# Surrogate-model predictions (not calculations)

formula & theory & remark & volumetric mass density [g/cm^3] \\
\hline
Mg63Au32Ti5 metallic glass & ML-DFT (r2SCAN) & a learned potential made the glass & 6.8 \\